Machine-learning estimates, not calculations

| crystal | method | remark | work of separation W_sep [J/m^2] |
|---|---|---|---|
| Ce(111)/MgWO₄(−111) stack | ML-estimated r2SCAN+rVV10 | this method failed a lab check: a work of adhesion's change between two substrates | 2.37 |
| Ir(001)/Al-terminated Ti₂AlN(0001) stack | ML-estimated r2SCAN+rVV10 | this method has passed no lab check, and failed one on pairs that react | 5.73 |
| cubic Pt(111) on an orthorhombic CrB(021) substrate | ML-estimated r2SCAN+rVV10 | - | 5.49 |
| Fm-3m PaAs(100) on P6/mmm YB2(11-20) | ML-estimated r2SCAN+rVV10 | - | 1.8 |
| hexagonal Ru₂B₃(10-12) on an orthorhombic PtGe(011) substrate | ML-estimated r2SCAN+rVV10 | - | 2.61 |
| Pm-3m NbRh3(110) on I4/mcm AgAuF4(110) | ML-estimated r2SCAN+rVV10 | this method failed a lab check: work of separation | 3.56 |
| cubic HoNiSb(110) on an orthorhombic GeS(100) substrate | ML-estimated r2SCAN+rVV10 | - | 1.03 |
| TiSi₂(010) [Cmcm] on a tetragonal ZnSnP₂(100) substrate | ML-estimated r2SCAN+rVV10 | this method failed a lab check: work of separation | 1.65 |
| Ca(111)/Li₃PO₄(110) stack | ML-estimated r2SCAN+rVV10 | this method failed a lab check: a work of adhesion's change between two substrates | 0.48 |
| cubic AlSb(110) on an orthorhombic SrTa₂O₆(001) substrate | ML-estimated r2SCAN+rVV10 | - | 0.64 |
| cubic Pt(111) on a cubic HfW₂(110) substrate | ML-estimated r2SCAN+rVV10 | - | 6.34 |
| tetragonal In(101) on a hexagonal PbI₂(0001) substrate | ML-estimated r2SCAN+rVV10 | this method failed a lab check: work of separation | 0.25 |
| orthorhombic NdScO₃(100) on an orthorhombic CaTiO₃(001) substrate | ML-estimated r2SCAN+rVV10 | - | 2.8 |
| orthorhombic Fe₃Al₂Si₄(010) on a cubic Na₂Te(110) substrate | ML-estimated r2SCAN+rVV10 | this method failed a lab check: work of separation | 0.99 |
| tetragonal CoSn₂(110) on an orthorhombic RbO(011) substrate | ML-estimated r2SCAN+rVV10 | this method failed a lab check: work of separation | 0.48 |
| cubic CoAl(110) on a tetragonal Ga₂AsP(001) [zincblende (100)] substrate | ML-estimated r2SCAN+rVV10 | this method failed a lab check: work of separation | 1.92 |
| P63/mmc PtSn(10-10) on I41/a SrZnF4(101) | ML-estimated r2SCAN+rVV10 | this method failed a lab check: work of separation | 0.77 |
| Pnma TiB(101) on Fm-3m LiI(100) | ML-estimated r2SCAN+rVV10 | this method failed a lab check: work of separation | 0.99 |
| rhombohedral Bi₂Te₃(0001) on a cubic CdF₂(111) substrate | ML-estimated r2SCAN+rVV10 | - | 0.28 |
| cubic LaNi₂(100) on a cubic SrHg(110) substrate | ML-estimated r2SCAN+rVV10 | - | 1.69 |
| tetragonal MoO₂(100) on a rhombohedral PdCoO₂(01-15) substrate | ML-estimated r2SCAN+rVV10 | - | 1.51 |
| cubic LaPt₂(100) on a monoclinic ZnAs₂(100) substrate | ML-estimated r2SCAN+rVV10 | this method failed a lab check: work of separation | 1.93 |
| orthorhombic CaAg(010) on a rhombohedral RbLuO₂(10-14) substrate | ML-estimated r2SCAN+rVV10 | this method failed a lab check: work of separation | 0.51 |
| tetragonal Ta₅Si₃(110) on a tetragonal In(001) substrate | ML-estimated r2SCAN+rVV10 | - | 2.51 |
| trigonal B₂O₃(01-11) on a trigonal BaMg₂As₂(10-11) substrate | ML-estimated r2SCAN+rVV10 | - | 0.75 |
| orthorhombic Pd₇Se₄(110) on a tetragonal Mn₂Au(103) substrate | ML-estimated r2SCAN+rVV10 | - | 2.43 |
| Pm-3n Mo3Ga(100) on P42/mnm NiF2(100) | ML-estimated r2SCAN+rVV10 | this method failed a lab check: work of separation | 1.04 |
| hexagonal Ti₂InN(0001) on a rhombohedral Al₂O₃(0001) substrate | ML-estimated r2SCAN+rVV10 | this method failed a lab check: work of separation | 1.67 |
| hexagonal Pd₂Si(0001) on a hexagonal InGaO₃(0001) substrate | ML-estimated r2SCAN+rVV10 | this method failed a lab check: work of separation | 1.77 |
| orthorhombic Ag₃Sn(001) on a cubic Au(100) substrate | ML-estimated r2SCAN+rVV10 | - | 2.13 |
| Pm-3m Ti3AlC(111) on P63/m Si3N4(10-10) | ML-estimated r2SCAN+rVV10 | this method failed a lab check: work of separation | 3.51 |
| cubic C(110) on a cubic Na₃OCl(110) substrate | ML-estimated r2SCAN+rVV10 | - | 0.63 |